Estimates from a network trained on simulations for possibly hypothetical materials:

In₀.₂₅Ga₀.₇₅As/Al₀.₆₂₅Ga₀.₃₇₅As₀.₅Sb₀.₅ interface (substrate: GaSb(110)) | ML-HSE06 + spin-orbit coupling (remark: this method failed a lab check) | hole barrier from the first layer into the second: 0.0 eV
InAs₀.₅P₀.₅/ZnSe₀.₃₇₅Te₀.₆₂₅ interface (substrate: In₀.₈₁Al₀.₁₉As(001)) | ML-HSE06 + spin-orbit coupling (remark: this method failed a lab check) | hole barrier from the first layer into the second: 0.0 eV